Formula & Space group & Method & Work function φ [eV] \\
\hline
TiIrFe(101̄3) & P6₃/mmc, no. 194 & ML-DFT (r2SCAN) & 4.09 \\